ML-DFT (r2SCAN) gives EuHoAl₄ (No. 166) an ε2^inter(0.75 eV) of 52. ML-DFT (r2SCAN) predicts that MgZr₂Ti₅AlBiC₃ (No. 187) has an ε2^inter(0.75 eV) of 42. ML-DFT (r2SCAN) gives ZrTi₂Si₆ (No. 191) an ε2^inter(0.75 eV) of 35. ML-DFT (r2SCAN) gives ScInAg₆Sn₃ (No. 8) an ε2^inter(0.75 eV) of 68. ML-DFT (r2SCAN) gives SrPtAuB2 (P4/nmm) an ε2^inter(0.75 eV) of 28. ML-DFT (r2SCAN) gives Ca₆IrTi₅ (No. 71) an ε2^inter(0.75 eV) of 38. ML-DFT (r2SCAN) gives Zr₂Pt₂Bi (No. 127) an ε2^inter(0.75 eV) of 50. ML-DFT (r2SCAN) predicts that TiIr₂Be (No. 225) has an ε2^inter(0.75 eV) of 25. ML-DFT (r2SCAN) gives Al₁₀ZnCo₈Ru₅ (No. 3) an ε2^inter(0.75 eV) of 37. ML-DFT (r2SCAN) gives Zr₁₃NbSi₉Sn (No. 8) an ε2^inter(0.75 eV) of 40. ML-DFT (r2SCAN) predicts that NiRu4Al5 (P4/m) has an ε2^inter(0.75 eV) of 31. ML-DFT (r2SCAN) gives Sc2Pt4Ga3Sn (P-4m2) an ε2^inter(0.75 eV) of 40.